Neural-network predictions

| crystal | space group | case | theory | remark | result |
|---|---|---|---|---|---|
| monolayer α-In2Se3 (tetrahedral In down) on As(0001) | - | - | ML-r2SCAN+rVV10 with HSE06 band edges | this method failed a lab check | electron barrier 0.57 eV |
| Fe2CoBe | F-43m | - | ML-r²SCAN | - | plasma frequency 6.50 eV |
| AlCu on an amorphous Al2O3 substrate | - | - | ML-r²SCAN | a learned potential made the glass; this method failed a lab check | effective work function 3.86 eV |
| C9H7I2Mo | P-1 | - | ML-r2SCAN+rVV10 | - | hole mass 7.8 m_e |
| LiSbO2 | C2/c | - | ML-r²SCAN | - | static dielectric constant 14.1 |
| BaSiOx glass (Ba:Si = 76:24) | - | - | ML-r2SCAN+rVV10 | a learned potential made the glass | density 5.11 g/cm³ |
| CrGaFeWO4 | P63/mmc | - | ML-r²SCAN | - | formation energy -1.54 eV/atom |
| nickel pyrovanadate | P21/c | - | ML-r2SCAN+rVV10 | - | hole mass 5.2 m_e |
| Ge/In0.625Ga0.375As0.625Sb0.375 heterostructure, coherently strained to (110)-oriented InP | - | - | ML-HSE06 + SOC | this method failed a lab check | electron barrier from the first layer into the second 0.19 eV |
| CsRb2Na21Co6O18 | P3 | 300 K | ML-r2SCAN+U | - | isotopically pure lattice thermal conductivity 1.22 W/(m K) |
| Sr2ZnBiP | P21/m | vanadium replacing bismuth | ML-r2SCAN+rVV10 with HSE06 band edges | further charges may be stable | transition level above valence band (0/-1) 0.37 eV |
| Si0.73W0.27Ox glass | - | - | ML-r2SCAN+rVV10 | a learned potential made the glass | Young's modulus 50.2 GPa |
| Sc-Si-O-N glass (cation ratio Sc:Si = 56:44, N/(N+O) = 0.21) | - | - | ML-HSE06 | a learned potential made the glass | estimated gap with tail states 4.35 eV |
| RbCuRuCl6 | C2 | - | ML-r2SCAN+rVV10 | - | electron effective mass 14.6 m_e |
| GaAs/Al0.4375Ga0.5625As0.75Sb0.25 heterostructure, coherently strained to (001)-oriented GaAs | - | - | ML-HSE06 + SOC | this method failed a lab check | electron barrier from the first layer into the second 0.32 eV |
| SiMo2O8 | I-4 | - | ML-r2SCAN+U+rVV10 | - | formation energy -2.14 eV/atom |
| RbTbSe2(10-14) (R-3m)/Ge2Sb2Te5(0001) (P-3m1) heterojunction | - | - | ML-r2SCAN+rVV10 with HSE06 band edges | 4f levels left out | valence offset (film less substrate) -0.39 eV |
| Mg8Zr2Ga2Bi2MoPt4 | P4/mmm | - | ML-r²SCAN | - | estimated band gap 0.00 eV |
| Ca2Sc4Pt3Se2 | I4/mmm | - | ML-r²SCAN | - | plasma frequency 2.82 eV |
| Ca3ScSi2As6 | C2/m | - | ML-r²SCAN | - | plasma frequency 2.54 eV |
| Dy2Be2SnO7(100) surface | P-421m | from the bulk band edges | ML-r²SCAN | 4f levels left out | ionization potential 6.27 eV |
| ZnWO4(010)–TiN(001) interface | - | - | ML-r2SCAN+rVV10 | this method failed a lab check | work of separation 1.10 J/m² |
| Cs3AmSb2O6 | P-3m1 | - | ML-r²SCAN | - | hole mass 7.8 m_e |
| BaSrAl | P21/m | - | ML-r2SCAN+rVV10 | - | plasma frequency 1.80 eV |